Crystal, Symmetry, Case, Theory, Remark, Result
Ge15Si32As17Se36 glass (at.%), -, -, ML-r2SCAN with HSE06's shift, a learned potential made the glass; this method failed a lab check, predicted Tauc gap 1.35 eV
TiO2 (100) (P4_2/mnm) contacted by monoclinic NbTe2 (20-1), -, -, ML-r2SCAN+rVV10 with HSE06 band edges, this method failed a lab check, electron barrier 0.59 eV
Y5Sb4Te, "Immm, #71", -, ML-r2SCAN, -, predicted band gap 0.00 eV
Sr4Y2Ti2CuO12, "Cm, #8", -, ML-B3LYP, -, predicted band gap 3.03 eV
(Al2O3)0.331(TiO2)0.595(SiO2)0.054(La2O3)0.02 glass, -, -, ML-r2SCAN+rVV10, a learned potential made the glass, formation energy -3.27 eV/atom
PrLuO3, Pnma, "Pr vacancy, in the growth that favours it most", ML-r2SCAN with HSE06 band edges, further charges may be stable, formation energy with Fermi level in mid gap -0.30 eV
(21-31)-oriented Zr2W3Os surface, "R-3m, #166", -, ML-r2SCAN, -, work function 3.76 eV
(001)-oriented K2Mg2(SO4)3 surface, "P2_12_12_1, #19", -, ML-r2SCAN, -, ionization energy 6.63 eV
"orthorhombic SrZrO3 (001) grown on orthorhombic Nd2S3 (101), coincidence cell 2", -, -, ML-r2SCAN+rVV10, this method failed a lab check, work of separation 1.14 J/m²
SrCu2Ga, "Pm, #6", -, ML-HSE06, -, predicted band gap 0.00 eV
(010)-oriented Zr3GeBi2 surface, "Fddd, #70", -, ML-r2SCAN, -, adsorption energy of NH3 by r2SCAN -1.22 eV
(01-12)-oriented ZnInAlSb2Se surface, "P3m1, #156", -, ML-r2SCAN, -, surface energy 0.43 J/m2